# Values estimated by a neural network for possibly hypothetical materials (not first-principles results)

We ran ML-r2SCAN on AgRu2Sc5 (I4/mcm) and found that its bare plasma frequency ω_pl is 2.28 eV.
When the gallium phosphide (110)/VPt2 interface is calculated with ML-r2SCAN, the interfacial energy σ is 0.76 J/m2.
We ran ML-r2SCAN+rVV10 on the LaZn5 (10-10)/6H silicon carbide (0001)B interface (remark: this method failed a lab check) and found that its ideal work of separation is 3.46 J/m2.
When the (101) surface of CaCu2P2 (I4/mmm) is calculated with ML-r2SCAN, the E_vac − E_F is 4.50 eV.